Neural-network predictions for possibly hypothetical materials.

orthorhombic LaC9 [Amm2] was studied in ML-r²SCAN+rVV10, where its estimated band gap equals 0.00 eV.
Within ML-r²SCAN+rVV10, AgSbS2 [P-3m1] is found to have an estimated band gap of 0.44 eV.